Machine-learning estimates, not calculations

According to ML-predicted DFT-HSE06, Cl on C's site next to Ni on C's site in 4H-SiC in P63mc has a binding energy (positive if they attract) (Cl_C(+3) + Ni_C(0) → Cl_C–Ni_C(+3)) of 0.49 eV. At the ML-predicted DFT-HSE06 level, the rhenium–yttrium complex (ReTi–YTi) in rutile (titanium dioxide) shows a binding energy (positive if they attract) (Re_Ti(+1) + Y_Ti(-1) → Re_Ti–Y_Ti(0)) of 0.15 eV.